Estimates for ideal, clean interfaces

ML-predicted r2SCAN+rVV10 predicts that the α-silicon nitride-structured silicon nitride (101̄0)/iridium(111) interface (remark: this method failed its lab check) has a work of separation of 2.6 J/m².

ML-predicted r2SCAN+rVV10 predicts that the lithium chloride (001)/tin(100) interface (remark: this method failed a lab check: a work of adhesion's change between two substrates) has a work of separation of 0.3 J/m².

ML-predicted r2SCAN+rVV10 gives Fm-3m Al(111) on P4/mmm FePd(001) a work of separation of 3.7 J/m².

ML-predicted r2SCAN+rVV10 gives zirconium triselenide (001) [P2₁/m] with a copper zinc germanium sulfide (110) [I4̄2m] overlayer a work of separation of 0.3 J/m².

ML-predicted r2SCAN+rVV10 gives zirconium dodecaboride (110) [Fm3̄m] with a TiGa₃(112) [I4/mmm] overlayer a work of separation of 3.1 J/m².

ML-predicted r2SCAN+rVV10 gives Ba₂BiSbO₆(112̄0) [R3̄] with a chromium(110) [Im3̄m] overlayer (remark: this method failed a lab check: work of separation) a work of separation of 3.3 J/m².

ML-predicted r2SCAN+rVV10 predicts that HoRh(111) [Pm3̄m] with a trititanium aluminide (0001) [P6₃/mmc] overlayer has a work of separation of 3.7 J/m².

ML-predicted r2SCAN+rVV10 predicts that hafnium ditelluride (0001) [P3̄m1] with a tantalum(110) [Im3̄m] overlayer has a work of separation of 1.5 J/m².